Task: estimate the ML-r²SCANh result for MgInO2 (space group I4/mmm).
Answer: ε_∞ 5.17

Task: estimate the ML-PBEsol result for the (103) surface of Tl4O (space group I4/mmm).
Answer: surface energy γ 0.28 J/m²

Task: estimate the ML-r2SCAN result for CaIn3GeN5 (space group Cmc2_1).
Answer: rigidity modulus 56 GPa

Task: estimate the ML-r²SCAN+rVV10 with HSE06 band edges result for a F_S center in MoSeS (molybdenum sulfide selenide) (space group P-3m1) (remark: further charges may be stable).
Answer: (+/0) charge transition level above the VBM 0.46 eV